Predictions of a model fitted to DFT for known or invented materials (not first-principles results).

At the ML-r2SCAN+U+rVV10 level, Zn5FeO12 [No. 12] shows a density of 5.3 g/cm³.
At the ML-HSE level, Mg3Te2Se [No. 9] shows an estimated band gap with spin-orbit coupling of 3.0 eV.
At the ML-r²SCAN level, Y2Ni4GaAs3 [No. 115] shows a cohesive energy of 4.7 eV/atom.
At the ML-vdW-DF-cx level, Pd2Ga3 [P-3m1] shows a states at Fermi level of 0.27 per eV per atom.
According to ML-HSE, Li2FeF4 [No. 65] has a birefringence of 0.04.
According to ML-r2SCAN + SOC, BaCsScSe2S [No. 63] has a valence spin splitting of 0.0 meV.
According to ML-r²SCAN, CsPt2Se3 [No. 166] has an isochoric specific heat at 298 K of 0.19 J/(g K).
According to ML-HSE, BaCo(SeO4)2 [No. 2] has a refractive index of 1.7.
According to ML-r²SCAN, Mg2Zr4Cu10IrRh [No. 97] has a cohesive energy with spin-orbit coupling of 4.6 eV/atom.
According to ML-r²SCAN, DyCo2Ge2 [I4/mmm] has a resistivity times mean free path of 17 ×10⁻¹⁶ Ω m².
According to ML-HSE, Mg3Hg2Se5 [Pm] has a refractive index of 2.4.
At the ML-r²SCAN level, VSiAs [Pmm2] shows a resistivity times mean free path along best axis of 45 ×10⁻¹⁶ Ω m².
At the ML-r2SCAN+rVV10 shifted to the HSE06 gap level, KRbSr2Sb2 [No. 129] shows an onset of direct absorption at 1 per μm of 2.1 eV.
According to ML-rev-vdW-DF2, GaGeS [No. 164] has a density of 4.3 g/cm³.
According to ML-r2SCAN+rVV10, CuIn3Te4 [No. 166] has a density of 6.6 g/cm³.
According to ML-r2SCAN+rVV10, Ni2Si (100) grown on NaI (100) has an interface dipole of 1.1 eV.
At the ML-r2SCAN+rVV10 level, Sn4GeSe6 [P-4n2] shows a distance to the next valence band of 0.01 eV.
At the ML-r2SCAN+U shifted to the HSE06 gap level, MnSnSiO6 [P42nm] shows an onset of direct absorption at 10 per μm of 3.8 eV.
According to ML-r2SCAN+rVV10, Ta (100) grown on Co2B (101) has a shortest distance across of 2.3 Å.
According to ML-r²SCAN, La3Pt4Sn4 [Immm] has an elastic constant (C44) of 23 GPa.
According to ML-DD-RSH-CAM, an aluminum antisite on the arsenic site in Ba3Al2As4 [No. 15] (remark: further charges may be stable) has a transition level below conduction band (0/-1) of 0.8 eV.
At the ML-r²SCAN level, Sr8Mg [I4/mmm] shows a colour CIELAB (L*) of 86.
At the ML-r2SCAN+rVV10 level, TlCrGeSe3 [No. 11] shows a distance to the next conduction band of its spin of 0.1 eV.
According to ML-r²SCAN, La10Al6Cu5Pd20Rh9 [No. 21] has a hydrostatic bulk modulus of 126 GPa.